Surrogate-model predictions

With ML-predicted HSE06, we obtain for S substituting for O paired with C on the Ti sublattice at nearest-neighbour distance in anatase (TiO2) (remark: shallow levels aren't counted) a transition level above valence band (+6/+4) of 1.78 eV.
Calculations on the 1NN complex of the C_O substitutional defect with Sr substituting for Zn in wurtzite ZnO with surrogate HSE06 yield a complex binding energy for total charge -1 of -0.1 eV.
Calculations on Ge on Si's site next to interstitial Fe in β-Si3N4 in P63/m with ML-estimated HSE06 (remark: shallow levels aren't counted) yield a transition level above valence band (0/-1) of 4.27 eV.
With ML-estimated HSE06, we obtain for the Ga_Al-Sn_Al complex in theta-Al2O3 in C2/m a binding energy of the -1 complex of 0.08 eV.